# Predictions of a model fitted to DFT

At the ML-DFT-r2SCAN level, Ag₃Ge₂IrPd₂ (Cmmm) shows a predicted bandgap energy of 0.00 eV.

At the ML-HSE06 + spin-orbit coupling level, In₀.₀₆₂₅Al₀.₆₂₅Ga₀.₃₁₂₅Sb/ZnSe₁₋ₓTeₓ (x = 0.8125), pseudomorphic on ZnTe(110) (remark: this method failed a lab check) shows a CBO (ZnSe₀.₁₈₇₅Te₀.₈₁₂₅ − In₀.₀₆₂₅Al₀.₆₂₅Ga₀.₃₁₂₅Sb) of -0.14 eV.